Estimates for ideal, clean interfaces

hexagonal V₂AlC (0001) on a monoclinic ScAl₃N₄ (010) [wurtzite (11-20)] substrate; estimated r2SCAN+rVV10 (remark: this method failed a lab check: work of separation); work of separation: 2.82 J/m²
orthorhombic FeAl₃Si₂ (110) on an α-Ga (111) substrate; estimated r2SCAN+rVV10; work of separation: 1.93 J/m²
cubic BaMoO₃ (100) on a tetragonal LuPO₄ (110) substrate; estimated r2SCAN+rVV10 (remark: this method failed a lab check: work of separation); work of separation: 0.95 J/m²
orthorhombic Cu₂GeTe₃ (010) on a tetragonal V₈N (100) substrate; estimated r2SCAN+rVV10; work of separation: 2.61 J/m²